Learned estimates of DFT results for possibly hypothetical materials:

[ML-r2SCAN shifted to the HSE06 gap] LaGaTiO5 (space group C2/c): optical absorption edge at 1 μm⁻¹ (direct transitions only) = 4.7 eV
[ML-r2SCAN+rVV10 shifted to the HSE06 gap] HgCd3Te4 (space group P-43m): optical absorption edge at 1 μm⁻¹ (direct transitions only) = 1.1 eV